ML-r²SCAN with HSE06 band edges predicts that Nb on Zr's site in ZrGe2O6 (C2/c) (remark: further charges may be stable) has a transition level above valence band (+1/0) of 4.13 eV.
ML-HSE06 gives a niobium dopant on a copper site (Nb(Cu)) in monoclinic CuAsO₄ (C2/m) (remark: further charges may be stable) a transition level above valence band (+1/0) of 1.67 eV.